# Surrogate-model predictions for known or invented materials (not first-principles results)

According to ML-r²SCAN+rVV10 with HSE06 band edges, P63/mmc Tc(0001) on P63mc AlN(10-10) (remark: this method failed a lab check) has an electron barrier of 2.9 eV.
According to ML-r²SCAN+U, SrVCu6F18 [P-1] has a formation energy of -2.4 eV/atom.